This document contains no calculations or measurements, only machine-learned estimates of what each named method would give. Some random noise has been added.

Based on estimated hybrid DFT (HSE06), the binding energy (neutral pair from neutral constituents, isolated defects minus complex) for F on S's site next to interstitial Au in zinc-blende ZnS (F-43m) is estimated at about 3.0 eV.
The predicted binding energy of the complex (positive means attraction) for neutral pair from neutral constituents for the B-vacancy pair (B(i)–V(Ga)) in InGaZnO4 (#10, an ordered alloy), using estimated hybrid DFT (HSE06), is about 7.6 eV.
Entry for Naᵢ–Cu_{Sn} in rutile SnO₂ (P4₂/mnm): estimated hybrid DFT (HSE06) E_bind (neutral defects, positive if bound) = about 2.4 eV.
In estimated hybrid DFT (HSE06), the pairing energy for neutral defects (positive if bound) associated with B on N's site next to S on O's site in Si2N2O (Cmc21) is 1.4 eV.
The binding energy (> 0 is attractive) for neutral pair from neutral constituents that estimated hybrid DFT (HSE06) assigns to substitutional Zn on the W site next to substitutional Ag on the W site in 2H-tungsten diselenide is about 0.7 eV.
Result for lithium at an interstitial site paired with zirconium-site arsenic in baddeleyite (zirconium oxide), estimated hybrid DFT (HSE06) level, E<sub>b</sub> (> 0 is attractive) for neutral pair from neutral constituents: 2.08 eV.
The entry for a nearest-neighbor Bi$_{\mathrm{Ga}}$–Hf$_{\mathrm{i}}$ pair in CuAu-type In$_{0.5}$Ga$_{0.5}$As (ordered alloy phase) records the estimated hybrid DFT (HSE06) complex binding energy (> 0 is attractive) for neutral defects as 0.7 eV.
Note that the estimated hybrid DFT (HSE06) binding energy of the complex for neutral defects (positive means attraction) for a phosphorus atom occupying a fluorine lattice site neighboring a nitrogen atom occupying a fluorine lattice site in cubic CaF2 (Fm-3m) is 4.99 eV.
The E$_b$ (> 0 is attractive) for neutral pair from neutral constituents obtained with estimated hybrid DFT (HSE06) for the Co$_{i}$–Se$_{C}$ complex in zinc blende silicon carbide is 0.2 eV.
The predicted pairing energy for neutral pair from neutral constituents (isolated defects minus complex) for the V(Se)–Ga(W) complex in 2H-WSe2 (P63/mmc), using estimated hybrid DFT (HSE06), is 1.36 eV.
Estimated hybrid DFT (HSE06) | indium-site strontium complexed with a scandium interstitial defect in ZB indium phosphide | binding energy (neutral defects, positive if bound) | about 2.1 eV
Entry for the vacancy–Ru complex (V(O)–Ru(Zr)) in monoclinic zirconium dioxide: estimated hybrid DFT (HSE06) binding energy for neutral defects (positive if bound) = 3.24 eV.
For the E_bind (energy cost of separating the pair) for neutral defects for a defect pair of B-site As and N-site F in h-boron nitride (P6_3/mmc, no. 194), the estimated hybrid DFT (HSE06) value is 4.9 eV.
